Estimates only: a machine-learned model predicted what each named method would give, and no value below is a calculation or measurement. Some random noise has been added.

In the estimated HSE06 description of the N–C complex (N_i–C_i) in zinc blende SiGe (No. 216, modeled as an ordered alloy), the complex binding energy for neutral pair from neutral constituents (positive means attraction) is 2.1 eV.
Modelling the Mn(Ca)-P(Ca) associate in fluorite CaF2 with estimated HSE06, one finds that the binding energy E_b for neutral pair from neutral constituents (positive = bound) is about 1.5 eV.
For the interfacial segregation energy for a single palladium interstitial sitting between the TaC film and the Si(001) surface (remark: an idealized interface), the estimated r2SCAN value is -1.76 eV.
The table lists the estimated r2SCAN interface segregation energy (referenced to the dopant inside the semiconductor, negative if the best interface site attracts it) for an interface between TaIr₃ and Si(001) containing one sodium atom in an interstitial position (remark: an idealized interface) as -0.7 eV.
Applied to substitutional Au on the Sc site complexed with Mo in an interstitial position in C-type Sc2O3, estimated HSE06 gives the pairing energy (isolated defects minus complex) for neutral defects as about 5.0 eV.
Our estimated r2SCAN estimate of the segregation energy (final minus initial energy as the dopant leaves the semiconductor interior for the best interface site) for aluminum on the Si sublattice located at the Si(001)/ScNiSi (relaxed from COD 1523283) boundary (remark: an idealized interface) is about -0.9 eV.
Our estimated HSE06 estimate of the stepwise interstitial binding energy for the complex formed when an interstitial iron atom joins a complex of one vacancy and two Zn on adjoining lattice sites in Si (remark: all defects neutral) is 2.26 eV.
If you need the interstitial-to-cluster binding energy for iron at an interstitial site bound to a vacancy with three Mg on neighbouring lattice sites in diamond cubic Si (Fd-3m) (remark: all defects neutral), estimated HSE06 gives about 2.80 eV.
The entry for the sulfur interstitial added to the vacancy-centred In4V cluster in diamond-cubic Ge records the estimated HSE06 trap binding energy (last interstitial only, all species neutral, positive if trapped) as 4.0 eV.
Applied to a pair made of indium-site tantalum and an interstitial hydrogen atom in monoclinic IGZO (InGaZnO$_{4}$) (P2/m, no. 10, modeled as an ordered alloy), estimated HSE06 gives the pair binding energy for neutral defects (energy released on pairing) as about 0.7 eV.
Here the segregation energy (dopant energy at the best interface site minus that inside the semiconductor) for platinum at an interstitial site at the HfSi (FeB type)/Ge(110) interface (remark: an idealized interface) is given by estimated r2SCAN as -3.2 eV.
If estimated r2SCAN is used for the interface between Al₃Sc(111) and Al-terminated 211 MAX-type V₂AlC(0001) containing 1/4 ML of boron (remark: not checked against measurements), the resulting work of separation (relaxed, with the impurity staying on whichever surface gives the lower energy) is about 2.3 J m-2.
The short answer is that the estimated r²SCAN+rVV10 relaxed work of separation (cost per unit area of detaching the film, with the impurity on the more favourable face) for Ru(0001) bonded to rock salt-type MgO(110) with 9.6 aluminum atoms per square nanometre in between (remark: this method failed a lab check: a work of adhesion's change between two substrates) is 2.86 J m-2.
For a system consisting of the interface between Ba(110) and Zr-terminated aluminium diboride-type ZrB₂(0001) containing 1.9 atoms/nm² of hydrogen (remark: this method has passed no lab check, and failed one on pairs that react), the estimated r²SCAN+rVV10 relaxed separation work is about 1.50 J m-2.
If estimated HSE06 is used for interstitial C next to interstitial Ni in diamond-cubic Ge (Fd-3m), the resulting Eb (positive = bound) for neutral pair from neutral constituents is 1.48 eV.
At the estimated HSE06 level, the neutral binding energy (referenced to the two isolated neutral defects, positive if pairing is favoured) for the nearest-neighbour pair of the boron-on-Mo substitution and bismuth at a site normally held by Se in ML MoSe₂ is 1.44 eV.
System: Ru on Zn's site next to interstitial B in wurtzite ZnO (P63mc); functional: estimated HSE06; binding energy (positive if they attract) (between neutral defects): about 2.5 eV.
We report the estimated r2SCAN relaxed separation work for the In(101)/TaN-terminated ε-Fe2N-type Ta₂N(11-21) stack with silicon at 0.82 monolayer coverage between the layers (remark: not checked against measurements) as 0.9 J m-2.
